None of the values below was calculated or measured; each is a machine-learned estimate of what the named method would yield. Some random noise has been added.

What does surrogate HSE06 give for the binding energy of the first-neighbour pair formed by As at a site normally held by O and one Cd atom in place of a host Ce atom in fluorite CeO2 (remark: all defects neutral)? 2.7 eV.
Note that the surrogate HSE06 pair binding strength (energy by which the neutral pair lies below its separate neutral constituents) for the nearest-neighbour configuration of Bi at a site normally held by Se and a vacancy on the Se sublattice in monolayer WSe2 is 0.54 eV.
Entry for litharge-type SnO with As substituting for O sitting right next to Br on the O sublattice (remark: all defects neutral): surrogate HSE06 pair binding energy = 1.2 eV.
Using surrogate HSE06, we find that the neutral-pair binding energy (positive when the pair is more stable than its separate neutral parts) for the nearest-neighbour pair of a single Br atom replacing O and interstitial S in Hf0.5Zr0.5O2 in hafnia's polar orthorhombic form, with Hf and Zr in alternate (001) planes is 2.54 eV.
The short answer is that the surrogate HSE06 defect-pair binding energy (all species neutral, positive for attraction) for the nearest-neighbour pair of the La-on-Zn substitution and an interstitial Sc atom in ZnSe (F-43m) is 0.1 eV.
We consider Ba at a site normally held by Zn paired with an extra Ru atom between lattice sites at nearest-neighbour distance in zinc-blende ZnS (remark: all defects neutral), for which the surrogate HSE06 defect-pair binding energy is about 0.8 eV.
Estimated neutral complex binding energy for a single Ge atom replacing In and the Zn interstitial in adjacent positions in the bixbyite In2O3 lattice (surrogate HSE06): -0.2 eV.
If you need the pairwise binding energy for an empty As lattice site directly beside Nb substituting for Al in AlAs (F-43m) (remark: all defects neutral), surrogate HSE06 gives 1.32 eV.
Turning to the Zr-on-W substitution next to O substituting for S in bulk 2H-WS2 (remark: all defects neutral), the surrogate HSE06 defect-pair binding energy amounts to 0.6 eV.
Applied to an added Ti atom on top of the layer directly beside a single Ti adatom in monolayer MoTe2, surrogate HSE06 gives the neutral-pair binding energy (positive when the pair is more stable than its separate neutral parts) as about 2.6 eV.
For the 1NN complex of an empty Te lattice site with one Pd atom in place of a host Zn atom in ZnTe (F-43m), the pair binding strength (energy by which the neutral pair lies below its separate neutral constituents) expected from surrogate HSE06 is 0.8 eV.
In the case of interstitial H paired with Sb occupying one N site at nearest-neighbour distance in wurtzite AlN, the neutral complex binding energy from surrogate HSE06 is 0.89 eV.
The surrogate HSE06 functional places the binding energy for a single Li atom replacing Si and one Zn atom in place of a host N atom side by side in orthorhombic Si2N2O (remark: all defects neutral) at about 7.0 eV.
For the pair binding energy for Cl substituting for N immediately neighbouring the Au-on-B substitution in cubic BN (remark: all defects neutral), the surrogate HSE06 value is 3.2 eV.
Q: What is the surrogate HSE06 neutral binding energy (referenced to the two isolated neutral defects, positive if pairing is favoured) for interstitial Hf as a nearest neighbour of a single Ca atom replacing Ce in CeO2? A: 3.5 eV.
The surrogate HSE06 functional places the pair dissociation energy (energy needed to split the neutral pair into isolated neutral defects) for a pair of adjacent defects in Y2O3 (Ia-3) comprising a single F atom replacing O and Se substituting for O at 0.6 eV.
The surrogate HSE06 neutral-state binding energy for substitutional Ru on the Cu site in the first coordination shell of an extra Pd atom between lattice sites in Cu2O (Pn-3m) is about 1.3 eV.
The surrogate HSE06 number for the neutral-pair binding energy (positive when the pair is more stable than its separate neutral parts) of WS2 (P63/mmc) containing Sb occupying one S site and the La-on-W substitution as nearest neighbours is 0.25 eV.
